Q: What does ML-HSE06 hybrid DFT give for La_Ca in CaTe [Fm-3m, #225] (remark: further charges may be stable)?
A: The (+/0) charge transition level above the VBM is 2.3 eV.

Q: What does ML-r2SCAN+rVV10 with HSE06 band edges give for N_Se in In2Se2S [I41md, #109] (remark: further charges may be stable)?
A: The (+/0) charge transition level above the VBM is 0.6 eV.

Q: What does ML-HSE06 hybrid DFT give for O_i in BaTiTeO6 [P312, #149] (remark: further charges may be stable)?
A: The (+/0) charge transition level above the VBM is 1.5 eV.

Q: What does ML-r2SCAN with HSE06 band edges give for V_K in K4BaSb2 [R-3m, #166] (remark: further charges may be stable)?
A: The (+/0) charge transition level above the VBM is 0.1 eV.

Q: What does ML-HSE06 hybrid DFT give for As on Se's site in MgSe [Fm-3m] (remark: further charges may be stable)?
A: The (+/0) charge transition level above the VBM is 0.5 eV.

Task: estimate the ML-HSE06 hybrid DFT result for interstitial O in C15H12Br2O [Cc] (remark: further charges may be stable).
Answer: (+/0) charge transition level above the VBM 0.3 eV

Q: What does ML-r2SCAN with HSE06 band edges give for N on O's site in LuTaO4 [C2/c] (remark: further charges may be stable)?
A: The (+/0) charge transition level above the VBM is 1.7 eV.

Q: What does ML-HSE06 hybrid DFT give for Te vacancy in ScSb3Te6 [C2/m] (remark: further charges may be stable)?
A: The (+/0) charge transition level above the VBM is 0.4 eV.

Q: What does ML-HSE06 hybrid DFT give for Cl_O in GeO2 [Pbcn, #60] (remark: further charges may be stable)?
A: The (+/0) charge transition level above the VBM is 4.0 eV.

Task: estimate the ML-HSE06 hybrid DFT result for V_Ta in Ta2MoO8 [P1, #1] (remark: further charges may be stable).
Answer: (+/0) charge transition level above the VBM 1.2 eV

Task: estimate the ML-r2SCAN with HSE06 band edges result for Li_Ca in CaUO4 [Pbcm, #57] (remark: further charges may be stable).
Answer: (+/0) charge transition level above the VBM 0.7 eV

Task: estimate the ML-HSE06 hybrid DFT result for Sb on Ga's site in Ga4Sb3P [I-42m] (remark: further charges may be stable).
Answer: (+/0) charge transition level above the VBM 0.7 eV

Q: What does ML-DD-RSH-CAM give for H_i in Ge2CuO5 [Cmcm, #63] (remark: further charges may be stable)?
A: The (+/0) charge transition level above the VBM is 4.3 eV.

Q: What does ML-r2SCAN+rVV10 with HSE06 band edges give for V_As in NaZnAs [P4/nmm, #129] (remark: further charges may be stable)?
A: The (+/0) charge transition level above the VBM is 0.9 eV.

Task: estimate the ML-HSE06 hybrid DFT result for Nb_Hf in BaHfN2 [P4/nmm, #129] (remark: further charges may be stable).
Answer: (+/0) charge transition level above the VBM 2.1 eV

Task: estimate the ML-DD-RSH-CAM result for Hf on Sc's site in Au3ScO6 [P-1] (remark: further charges may be stable).
Answer: (+/0) charge transition level above the VBM 2.5 eV